crystal, symmetry, system, theory, remark, result
BeGaAsS, P222_1, -, ML-DD-r²SCANH with spin-orbit coupling, -, predicted E_gap 2.58 eV
YSc0.75In0.25O3/KTaO3 on LaScO3(001), -, -, an ML model of a dielectric-dependent hybrid + SOC, this method failed a lab check, conduction band offset (KTaO3 relative to YSc0.75In0.25O3) -2.60 eV
Ba11In8Ga3Cu, C2/m, -, "ML-r²SCAN, quasi-harmonic to first order", -, r2SCAN-calculated average linear thermal expansivity at T = 300 K 18.9 ppm/°C
BaCdTe2, Pnma, "neutral Te vacancy, Te-rich", ML-r²SCAN, -, formation energy E_f 2.20 eV
amorphous Hf67Si20Al13 oxynitride with 28% N, -, -, ML-r²SCAN with HSE06's shift, a learned potential made the glass; this method failed a lab check, predicted Tauc gap energy ET 4.04 eV
LaMg3P3, R-3, -, ML-r²SCAN+rVV10, -, hole eff. mass 0.75 mₑ
6H-SiC(000-1)–Ta2AlC interface, -, -, ML-r²SCAN with HSE06 band edges, this method failed a lab check, Schottky barrier to the conduction band 0.14 eV
Pd(111)/B-type pentoxide-type Ta2O5(100) interface, -, -, ML-r²SCAN+rVV10 with HSE06 band edges, -, Schottky barrier to the conduction band 1.12 eV
Ca2Gd2O5, P4mm, -, ML-r²SCAN, -, hole eff. mass 1.68 mₑ
a-Zr0.9Al0.1O1.19N0.51/ML WS2 insulator-semiconductor interface, -, -, ML-r²SCAN with hybrid band edges, a learned potential made the glass; this method failed a lab check, conduction-band offset ΔEc (Zr0.9Al0.1O1.19N0.51 relative to WS2) 1.15 eV
"BiGaO3/KTaO3 heterostructure, coherently strained to (001)-oriented SrSnO3", -, -, an ML model of a dielectric-dependent hybrid + SOC, this method failed a lab check, valence band offset (BiGaO3 relative to KTaO3) 0.76 eV
"amorphous Al–Si–Hf–O (16.6 at.% Al, 13.4 at.% Si, 6.1 at.% Hf and 63.9 at.% O)", -, -, ML-r²SCAN, a learned potential made the glass, dielectric constant κ (static) 7.7
InP/Al0.375Ga0.625As0.75Sb0.25 on AlAs0.875Sb0.125(001), -, -, ML-HSE06 + SOC, this method failed a lab check, valence band offset (InP relative to Al0.375Ga0.625As0.75Sb0.25) -0.48 eV
Mo3Ga(100) (Pm-3n)/KF(100) (Fm-3m), -, -, ML-r²SCAN+rVV10, this method failed a lab check, work of separation W_sep 0.68 J/m²
CsTi3Bi3, R-3m, -, ML-r²SCAN+rVV10, -, predicted E_gap 0.00 eV
LaZrNi2P2, P-3m1, "neutral La monovacancy (V_{La}), La-rich", ML-r²SCAN, -, formation energy E_f 4.05 eV
c-BN(001)–NbS interface, -, -, ML-r²SCAN, -, interfacial energy γ 3.35 J/m²
Ta18Tl2AsSe24, P-6, -, ML-LDA, -, enthalpy of formation -0.77 eV per atom
bilayer LuTeBr, -, -, ML-r²SCAN+rVV10, this method failed a lab check, ideal work of separation 0.225 J/m²
Li2YCuP2, P-1, -, ML-r²SCAN, -, optical dielectric constant calculated with r2SCAN 11.5
Rb2MgZnF6, P6_3mc, -, ML-r²SCAN, -, hole eff. mass 9.2 mₑ
UPaTl6Se8, P2/c, -, ML-HSE06, -, hole eff. mass 0.91 mₑ
Sr4RhPd2, C2/m, -, ML-r²SCAN, -, plasma frequency 2.49 eV
β-tungsten, -, single niobium impurity atom, ML-r²SCAN, -, enthalpy of solution from the pure element 0.05 eV